Estimates for ideal, clean interfaces

ML-predicted r²SCAN+rVV10 run on Ti3InN (100) [Pm-3m] on top of LaSb (100) [Fm-3m] finished: W_sep = 1.49 J m-2
ML-predicted r²SCAN+rVV10 run on CaHCl (001) [P4/nmm] on top of LaSeF (10-10) [P63/mmc] finished: W_sep = 0.35 J m-2
ML-predicted r²SCAN+rVV10 run on Sb2Te (0001) [P-3m1] on top of Sn (110) [I41/amd] finished: W_sep = 0.55 J m-2
ML-predicted r²SCAN+rVV10 run on Al (111) [Fm-3m] on top of CuTe (001) [Pmmn] finished: W_sep = 0.45 J m-2
ML-predicted r²SCAN+rVV10 run on R-3m KPrS2(10-14) on R-3m NaInS2(10-14) finished: W_sep = 0.5 J m-2
ML-predicted r²SCAN+rVV10 run on HfN (100) [Fm-3m] on top of HoTl (110) [Pm-3m] finished: W_sep = 2 J m-2
ML-predicted r²SCAN+rVV10 run on Pa (110) [I4/mmm] on top of CoGa (110) [Pm-3m] finished: W_sep = 4.04 J m-2
ML-predicted r²SCAN+rVV10 run on Fm-3m Ba2MgWO6(100) on Pm-3m ScF3(100) finished: W_sep = 1.92 J m-2
ML-predicted r²SCAN+rVV10 run on RhSi (100) [P213] on top of FeRh (100) [Pm-3m] finished: W_sep = 3.85 J m-2
ML-predicted r²SCAN+rVV10 run on CuTe (001) [Pmmn] on top of PdAs2 (110) [Pa-3] finished: W_sep = 0.41 J m-2
ML-predicted r²SCAN+rVV10 run on P3121 GeO2(10-11) on R-3 CrGeTe3(0001) finished: W_sep = 0.35 J m-2
ML-predicted r²SCAN+rVV10 run on interface between CuAu (101) and BaF2 (110) (remark: this method failed a lab check: a work of adhesion's change between two substrates) finished: W_sep = 0.44 J m-2
ML-predicted r²SCAN+rVV10 run on MnPt (110) [P4/mmm] on top of RbYS2 (10-14) [R-3m] (remark: this method failed a lab check: work of separation) finished: W_sep = 1.17 J m-2
ML-predicted r²SCAN+rVV10 run on NiB (010) [Cmcm] on top of Ti2GaC (0001) [P63/mmc] finished: W_sep = 4.67 J m-2
ML-predicted r²SCAN+rVV10 run on Fddd TiGe2(010) on P42/mnm CoGa3(111) finished: W_sep = 2.11 J m-2
ML-predicted r²SCAN+rVV10 run on ZrN (100) [Fm-3m] on top of CaF2 (111) [Fm-3m] (remark: this method failed a lab check: work of separation) finished: W_sep = 1.01 J m-2
ML-predicted r²SCAN+rVV10 run on NiSb (10-11) [P63/mmc] on top of Sb2Te3 (0001) [R-3m] (remark: this method failed a lab check: work of separation) finished: W_sep = 1.04 J m-2
ML-predicted r²SCAN+rVV10 run on Lu2O3 (100) [Ia-3] on top of BaBr2 (100) [Pnma] finished: W_sep = 1.06 J m-2
ML-predicted r²SCAN+rVV10 run on NiB (010) [Cmcm] on top of ZnAl2Te4 (100) [I-4] (remark: this method failed a lab check: work of separation) finished: W_sep = 0.72 J m-2
ML-predicted r²SCAN+rVV10 run on P4/n SrBr2(001) on Pm-3m CsAu(100) finished: W_sep = 0.52 J m-2
ML-predicted r²SCAN+rVV10 run on V3Si (100) [Pm-3n] on top of HgIn (11-20) [R-3m] finished: W_sep = 2.47 J m-2
ML-predicted r²SCAN+rVV10 run on TaSb2 (001) [C2/m] on top of LaNi2 (111) [Fd-3m] finished: W_sep = 2.48 J m-2
ML-predicted r²SCAN+rVV10 run on P6/mmm LaCu2(10-11) on P42/n Zr3Ge(100) finished: W_sep = 2.52 J m-2
ML-predicted r²SCAN+rVV10 run on P42/mnm CoGa3(111) on C2/m Ga4GeO8(20-1) (remark: this method failed a lab check: work of separation) finished: W_sep = 0.87 J m-2
ML-predicted r²SCAN+rVV10 run on Mo3Ge (100) [Pm-3n] on top of BiOCl (001) [P4/nmm] (remark: this method failed a lab check: work of separation) finished: W_sep = 0.82 J m-2
ML-predicted r²SCAN+rVV10 run on LaNi2 (100) [Fd-3m] on top of C (0001) [P63/mmc] finished: W_sep = 0.97 J m-2
ML-predicted r²SCAN+rVV10 run on NbP (001) [I41md] on top of AgCd2GaS4 (100) [Pmn21] (remark: this method failed a lab check: work of separation) finished: W_sep = 2.54 J m-2
ML-predicted r²SCAN+rVV10 run on NbIr3 (100) [Pm-3m] on top of La2O2Se (01-11) [P-3m1] (remark: this method failed a lab check: work of separation) finished: W_sep = 2.17 J m-2
ML-predicted r²SCAN+rVV10 run on Fm-3m HfB12(110) on Fd-3m Ca2Nb2O7(110) (remark: this method failed a lab check: work of separation) finished: W_sep = 1.7 J m-2
ML-predicted r²SCAN+rVV10 run on YCo5 (10-10) [P6/mmm] on top of LaRh (010) [Cmcm] finished: W_sep = 2.82 J m-2
ML-predicted r²SCAN+rVV10 run on Mg2Si (110) [Fm-3m] on top of ZrO2 (110) [Fm-3m] finished: W_sep = 1.67 J m-2
ML-predicted r²SCAN+rVV10 run on ZrPtGe (001) [Pnma] on top of ZrSi (010) [Cmcm] finished: W_sep = 2.93 J m-2